Properties predicted by machine learning for materials that may not exist

Formula  Space group  Case  Method  Remark  Result
a-Si13S87  -  -  ML-r2SCAN+D3  a learned potential made the glass  formation energy per atom -0.21 eV per atom
K4ZnBi2  C2221  -  ML-r2SCAN+rVV10  without LO-TO splitting  highest optical phonon frequency at Γ 265 1/cm
BiGaO3(001)/NiF2(110) heterointerface, fit 2  -  -  ML-r2SCAN+rVV10 with HSE06 band edges  -  band offset VBM(BiGaO3) − VBM(NiF2) 1.09 eV
Zr3Si2 on a diamond(001) substrate  -  -  ML-r2SCAN with HSE06 band edges  this method failed a lab check  φ_Bn 3.95 eV
In3GaO6  Ia-3  N on O's site  ML-DFT-HSE06  further charges may be stable  donor level (+1/0) above E_v 1.18 eV
P-3m1 PtSe2(0001) on P63/mmc GaS(0001)  -  -  ML-r2SCAN+rVV10 with HSE06 band edges  this method failed a lab check  φ_Bn 1.06 eV
La2HfO5  Cmcm  -  ML-DFT-r2SCAN  -  m_h 2.43 mₑ
rhombohedral InSe(0001)/AlN(0001)A heterointerface  -  -  ML-r2SCAN+rVV10 with HSE06 band edges  -  band offset VBM(InSe) − VBM(AlN) 2.13 eV
C2Cr4PZn  P-6m2  -  ML-DFT-r2SCAN  -  electron-phonon resistivity at 300 K 65 μΩ cm
CsTh2(PO4)3  C2/c  -  ML-DFT-r2SCAN  -  m_h 5.6 mₑ
AgAlMgSc  F-43m  -  ML-DFT-r2SCAN  -  plasma energy 5.14 eV
amorphous 57.5Al2O3–42.5SrO (mol%)  -  -  ML-r2SCAN+rVV10  a learned potential made the glass  elastic modulus 96 GPa